Surrogate-model predictions for real and hypothetical materials

Compound & Symmetry & Theory & Result \\
\hline
AlHTe & Pnnm & ML-r2SCAN+rVV10 & m$_h$* 0.9 mₑ \\
Cd$_3$HgAs$_2$Br$_2$ & P2/m, no. 10 & ML-r2SCAN+rVV10 & m$_h$* 0.5 mₑ \\
C$_9$H$_{13}$Br$_2$V$_3$O & P$\bar{1}$, no. 2 & ML-r2SCAN+rVV10 & m$_h$* 24 mₑ \\
KTlH$_2$Cl$_4$ & P2$_1$2$_1$2$_1$, no. 19 & ML-DFT-r2SCAN & m$_h$* 1.7 mₑ \\
NpInI$_4$ & C2/c, no. 15 & ML-r2SCAN+rVV10 & m$_h$* 3.0 mₑ \\
Ga$_{11}$Zn$_2$K$_2$AsP$_{12}$ & Pmmm, no. 47 & ML-r2SCAN+rVV10 & m$_h$* 0.6 mₑ \\
lanthanum lutetium oxide & R$\bar{3}$m, no. 166 & ML-r2SCAN+rVV10 & m$_h$* 1.6 mₑ \\
RuZn$_4$Se$_2$S & I$\bar{4}$2m, no. 121 & ML-r2SCAN+rVV10 & m$_h$* 1.0 mₑ \\
Pd$_3$Bi$_6$Al$_{11}$NO$_{27}$ & C2/c, no. 15 & ML-DFT-r2SCAN & m$_h$* 7 mₑ \\
Mg2HgGeS4 & I-42m & ML-HSE06 with spin-orbit coupling where it matters, averaged at 300 K, over all directions & HSE06 mean hole effective mass m$_h$* 0.9 mₑ \\
triclinic HgGdBr4 & P-1 & ML-r2SCAN+rVV10 & m$_h$* 2.6 mₑ \\
NaMoO$_8$P$_2$ & P2$_1$2$_1$2$_1$, no. 19 & ML-r2SCAN+U & m$_h$* 9 mₑ \\
Bi$_5$Ir$_5$Nb$_4$ & I$\bar{4}$, no. 82 & ML-DFT-r2SCAN & m$_h$* 1.1 mₑ \\
ScTb$_6$O$_9$F$_3$ & P2$_1$, no. 4 & ML-DFT-r2SCAN & m$_h$* 3 mₑ \\
CrInSr$_2$O$_6$ & P2$_1$/c, no. 14 & ML-DFT-r2SCAN & m$_h$* 4 mₑ \\
MgZn$_3$C$_4$O$_{12}$ & R$\bar{3}$, no. 148 & ML-DFT-r2SCAN & m$_h$* 4 mₑ \\